Estimates, from a fitted model

Columns: ML-estimated direct band-gap energy [electron-volts]; ML-estimated characteristic Debye temperature [K]
PdCs2Si2 = 1.70, 160
SiAg6SeO8 = 1.21, 250
WCl2O = 1.83, 210
PtRb2N2 = 1.74, 180
Mo3NdRb3O12 = 4.89, 250
CuCaErSe3 = 2.28, 230
Te3Ir = 0.37, 240
CuNb2PSe10 = 1.34, 190
EuMoS4 = 1.30, 230
Cd0.96Ca0.04O = 2.24, 340
Ca3Se2Cl2 = 4.70, 290
TmY2N3 = 1.57, 540
BiAg2Cl5 = 3.53, 140
CdH4O3SI3Cl = 3.64, 150
Ag3SeBr = 1.54, 140
InYCa2Se5 = 2.40, 240
FeGe3P3 = 0.84, 470
Bi3Ag5Cs6I8Br12 = 2.36, 120
Si3P3Rh = 1.79, 560
BiInSr2S5 (Pnma, #62) = 2.55, 240
AgIn0.97Sn0.03O2 = 2.95, 290
Dy2.85La0.15Al0.5SiS7 = 2.87, 310
MgSn0.95Ge0.05O3 = 4.97, 590
Cr2Tl2SeO3 = 1.44, 250
SeBi8O15 (P21/m, #11) = 3.51, 220
GeS0.8Se0.2 = 1.49, 260
GaNa3Se3 (P21/c, #14) = 3.09, 200
Cu0.1Ba0.9TiO3 = 3.01, 420
CuCsAsI3Cl3 = 1.78, 130
Ag3NbSe4 = 2.43, 160
Bi3TaS3Br8 = 1.96, 140
PF2 (P321, #150) = 6.60, 200